# Approximate values from a learned model for possibly hypothetical materials (not simulated directly)

- monolayer SnSe2/Pb (110) interface: ML-r²SCAN+rVV10 with HSE06 band edges (remark: this method failed a lab check) electron barrier 0.05 eV
- Cr2Pd9V (P4/mmm): ML-DFT (r2SCAN) bulk modulus 172 GPa
- Rh (001) in contact with corundum-type Ga2O3 (0001): ML-r²SCAN+rVV10 with HSE06 band edges electron barrier 1.87 eV
- I-42d AgInTe2 (001)/P42/m La2Pd2O5 (110) interface: ML-r²SCAN+rVV10 (remark: this method failed a lab check) work of separation 0.91 J/m²
- K3LuP2 (Ibam): ML-hybrid DFT (HSE06) estimated band gap 1.83 eV
- amorphous Sb30As6Se64: ML-r²SCAN+rVV10 (remark: a learned potential made the glass) density 5.06 g/cm³
- GaSb/GaAs0.3125Sb0.6875 on GaAs0.625Sb0.375(110): ML-HSE06 + spin-orbit coupling (remark: this method failed a lab check) hole barrier from the first layer into the second 0.30 eV
- a-Ge36Si17Te47: ML-r²SCAN+rVV10 (remark: a learned potential made the glass) Young's modulus 31.2 GPa
- I41/amd ZrSiO4 (110)/P212121 BeO2H2 (001) interface: ML-r²SCAN+rVV10 (remark: this method failed a lab check) work of separation 1.25 J/m²
- BaNi2(SbO4)2 (R-3), (0001) surface, from the bulk band edges: ML-r²SCAN+U ionization energy 4.99 eV
- crystalline MoW on amorphous HfO2: ML-DFT (r2SCAN) (remark: a learned potential made the glass) unrelaxed work of separation 2.62 J/m²
- Be7Mg4O12Si (P1): ML-HSEsol energy of formation -2.73 eV/atom
- a-(SnO2)0.674(HfO2)0.238(In2O3)0.036(ZnO)0.052: ML-r²SCAN+rVV10 (remark: a learned potential made the glass) formation energy -2.20 eV/atom
- InGaSb2–amorphous Al0.7Ga0.3O1.29N0.14 interface: ML-r²SCAN with hybrid band edges (remark: a learned potential made the glass; this method failed a lab check) electron barrier 2.05 eV
- Ga2Ge3Sr2 (010) surface (Cmcm): ML-DFT (r2SCAN) adsorption energy of NH3 by r2SCAN -0.73 eV
- Ag3K4Nb2RbS8Se2 (Pmm2): ML-r²SCAN+rVV10 energy of formation -1.01 eV/atom
- LaPt2/InAs (110) Schottky junction: ML-DFT (r2SCAN) interface energy 0.16 J/m²
- Se (R-3m), dilute Ag impurity: ML-r²SCAN+rVV10 heat of solution from its element 0.10 eV
- Ti/4H-SiC (0001) Schottky junction: ML-r²SCAN with HSE06 band edges (remark: this method failed a lab check) electron barrier 1.22 eV
- Ge5PdPt (I4/mmm): ML-DFT (LDA) shear modulus 27.0 GPa
- InLa3Se6 (Cmc21): ML-DFT (r2SCAN) electronic permittivity by r2SCAN 6.67
- FeO6TaTe2 (Fm-3m): ML-r²SCAN+U hole mass 1.51 m_e
- In3O14Ti4V (P-1): ML-DFT (r2SCAN) (remark: without LO-TO splitting) top optical phonon 766 cm-1
- P21/c La2Si2O7(001) on Fm-3m NaCl(100): ML-r²SCAN+rVV10 with HSE06 band edges valence offset (film less substrate) 0.21 eV
- a-As9Te17Se74: ML-hybrid DFT (HSE06) (remark: a learned potential made the glass) estimated gap without tail states 1.76 eV
- Ni3CuGe4 (Pm), (011) surface: ML-DFT (r2SCAN) work function 4.65 eV
- cation-ordered orthorhombic N2TiZn, lead on the titanium site (Pb_Ti): an ML model of the study of a defect (r²SCAN, against HSE06's band edges) (remark: further charges may be stable) defect's formation energy in mid-gap, under the growth that favours it 2.21 eV
- LaOs2/GaN (000-1) Schottky junction: ML-r²SCAN with HSE06 band edges (remark: this method failed a lab check) electron barrier 1.44 eV
- Au4BiNi4Sn2 (R-3m): ML-DFT (r2SCAN) estimated band gap 0.00 eV
- Ba3O12SrW2Zn2 (R3m), iridium on the zinc site (Ir_Zn), in the growth that favours it most: ML-r²SCAN with HSE06 band edges (remark: further charges may be stable) formation energy with Fermi level in mid gap -0.37 eV
- silver containing dissolved gallium at 750 kelvin: ML-DFT (r2SCAN) free energy of segregation to grain boundaries -0.19 eV
- FeGe4Sm2 (Amm2), Sm–Ge exchange defect, charge: 0: ML-DFT (r2SCAN) energy to exchange two nearby atoms 2.87 eV